ML estimates

We ran ML-r²SCAN+rVV10 with HSE06 band edges on Pm-3m Ca3PN(110) on Ibam SiSe2(100) and found that its valence offset (film less substrate) is 2.35 eV.

When trigonal LaAl$_2$CoC$_3$ (No. 144) is calculated with ML-r2SCAN meta-GGA, the resistivity at 300 K is 94 μΩ cm.

We ran ML-r2SCAN meta-GGA on a trigonal La$_2$Mn$_3$O$_9$(10$\bar{1}$2) slab (No. 165) and found that its ionization potential is 6.03 eV.

When O$_\text{i}$ in tetragonal KBO$_2$ (No. 122) is calculated with ML-HSE06 hybrid DFT (remark: further charges may be stable), the transition level above valence band (+1/0) is 1.06 eV.

We ran ML-r2SCAN meta-GGA on orthorhombic Tb$_2$ZrTc$_2$Si$_3$ (No. 63) (remark: 4f levels left out) and found that its estimated band gap is 0.00 eV.

We ran ML-r2SCAN meta-GGA on a Hf$_3$Rh$_5$/Ge (110) Schottky junction and found that its interface energy is 0.62 J/m².

We ran ML-r2SCAN meta-GGA on a-SiO$_2$/(Sc,Sr)O$_x$/a-HfO$_2$ (Sc:Sr = 75:25 in the interlayer) (remark: a learned potential made the glass; this method failed a lab check; the HfO2 is largely crystalline) and found that its threshold shift is -0.453 V.

When a dilute Nb solute in Sn (Fm-3m) is calculated with ML-r2SCAN meta-GGA, the heat of solution from its element is 1.76 eV.

We ran ML-r2SCAN meta-GGA on orthorhombic CsLiB$_2$C$_{14}$ (No. 47) and found that its plasma frequency is 3.64 eV.

When C on P's site in InGaP2 (I-42d) is calculated with ML-HSE06 hybrid DFT (remark: further charges may be stable), the transition level above valence band (0/-1) is 0.04 eV.

We ran ML-r2SCAN meta-GGA on one germanium and one titanium atom with their lattice sites swapped in hexagonal Ti$_5$Ge$_3$ (No. 193) (charge: 0) and found that its energy to exchange two nearby atoms is 4.38 eV.

We ran ML-r2SCAN meta-GGA on a crystalline RuN/HfSiO$_4$ gate stack, interfacial oxygen 4.5 nm⁻² (remark: a learned potential made the glass; this method failed a lab check) and found that its effective work function is 5.56 eV.

We ran ML-HSE06 + SOC on In0.875Ga0.125P/CdS on InP(110) (remark: this method failed a lab check) and found that its electron barrier from the first layer into the second is -0.18 eV.

We ran ML-r2SCAN meta-GGA on tetragonal Sr$_2$Rh$_3$CaAl$_4$ (No. 115) and found that its plasma frequency is 3.82 eV.

We ran ML-r²SCAN+rVV10 on a learned potential's paths on vacancy-mediated F self-diffusion in orthorhombic BiSnF$_5$ (No. 61) (ion charge: -1, path: the easiest) and found that its migration barrier is 0.15 eV.

We ran ML-r²SCAN with HSE06 band edges on V$_\text{Mg}$ in monoclinic MgHg$_3$O$_4$ (No. 12) (under the most favorable growth conditions for the defect) (remark: further charges may be stable) and found that its formation energy with Fermi level in mid gap is 3.58 eV.